According to ML-DFT-HSE06, Pt4Ni3In (I4/mmm) has an estimated VBM–CBM gap of 0.0 eV.

According to ML-DFT-HSE06, V2S5 (P-3m1) has an estimated VBM–CBM gap of 0.0 eV.